Neural-network predictions for real and hypothetical materials:

[ML-r2SCAN meta-GGA] triclinic Rb2Hf7Al3Si6C9N9 in P-1, triclinic, (0 0 1) surface: specific surface energy = 0.16 J m-2
[ML-r2SCAN meta-GGA] tetragonal Ca3Re3OsBe2 in P4_322, tetragonal, (0 0 1) surface: specific surface energy = 0.82 J m-2
[ML-r2SCAN+rVV10] Th2SeCl2 in Cm, (100) surface: specific surface energy = 0.28 J m-2
[ML-r2SCAN meta-GGA] Ti18Nb12Zn5As5 in P-6m2, (30-31) surface: specific surface energy = 2.05 J m-2